Estimates, from a fitted model

Table. ML-estimated ε_0.
Yb3W2Ag3O12: 18
SmTiNbS6: 39
EuBa2As2: 20
åkermanite-type Sr2CuSi2O7: 8.0
Ag0.4Au0.6CoO2.058: 11
PbTi0.57Hf0.43O3: 390
KSc5S8: 16
Tl2TeAs2W2O14: 21
HoTaTiS6 (Pbcn): 34
Rb2IrO3: 11
Sr3CaZr4O12: 37
erbium oxide fluoride: 12
Sr2EuNbO6: 32
O0.1B0.9: 7.7
Cs0.95K0.05ErS2: 11
Ta2Nb2Cu5O15 (P-3m1): 26
yttrium zirconate: 33
Ba6Ni2Nb6PdS24: 20
Ba2Ti2NiO7 (P-421m): 17
Sr6Ho2Ti4O17: 65
Ca2MgTeO6: 13
Ca0.3Co0.7MnO3: 20
ErMnTaO6: 23
SrZrGe3O9: 10
Li3Ta0.6Nb0.4B0.076O4.115: 17
HfZnNb2O8: 24
Ti3La2O9: 54
Rb0.5K0.5F: 6.1
MgS6PbSi2: 18
Na3Sc2PO7: 10
KTa0.12Nb0.88O3: 170
Ba4SrO5: 43